Estimated by a model fitted to DFT

CoPt(001)/Ba3TiS5(001) interface; estimated r2SCAN+rVV10 (remark: this method failed a lab check: work of separation); work of separation per unit area 1.23 J m⁻²
hexagonal La(0001)/BaSe(100) interface; estimated r2SCAN+rVV10 (remark: this method failed a lab check: work of separation); work of separation per unit area 0.81 J m⁻²
Cmcm YGe3(010) on P21/m HfSe3(001); estimated r2SCAN+rVV10 (remark: this method failed a lab check: work of separation); work of separation per unit area 2.15 J m⁻²
NiAl(110) on Sr-ended SrVO3(001) (cubic perovskite structure); estimated r2SCAN+rVV10 (remark: this method has passed no lab check, and failed one on pairs that react); interface separation energy 1.01 J m⁻²